Calculated results with some random noise added

We ran approximate HSE06 on the (Si_Hf + Ga_Hf) complex in ordered Hf0.5Zr0.5O2 (space group Pc, no. 7) (ordered alloy) (remark: the host may rearrange around Ga_Hf–Si_Hf(+1)) and found that its charge-state transition level (+1/0) referenced to the VBM is 0.52 eV.
We ran approximate HSE06 on the point defect Si_C in 4H-SiC and found that its charge-state transition level (+1/0) referenced to the VBM is -0.01 eV.
We ran approximate HSE06 on the (Zr_Al + La_Al) complex in α-Al2O3 and found that its charge-state transition level (+1/0) referenced to the VBM is 5.91 eV.
When the (Mg_Al + Ca_Al) complex in wurtzite AlN is calculated with approximate HSE06, the acceptor ionization energy (0/-1) is 0.95 eV.
When C on B's site in h-BN (space group P63/mmc) is calculated with approximate HSE06, the acceptor ionization energy (0/-1) is 5.08 eV.
We ran approximate HSE06 on the (Sc_Hf + La_Hf) complex in HfO2 (space group Pca21, no. 29) (remark: the host may rearrange around La_Hf–Sc_Hf(0)) and found that its charge-state transition level (0/-2) referenced to the VBM is 0.97 eV.
When the (V_Se + P_Se) complex in 2H-WSe2 is calculated with approximate HSE06, the acceptor ionization energy (0/-1) is 0.22 eV.